crystal & space group & case & method & ΔH$_{sol}$ (elemental solute reference) [eV] \\
\hline
C & #194 & Bi as a dilute alloying solute & ML-r²SCAN+rVV10 & 7.61 \\
Ru & #194 & Ba as a dilute alloying solute & ML-r2SCAN & 6.11 \\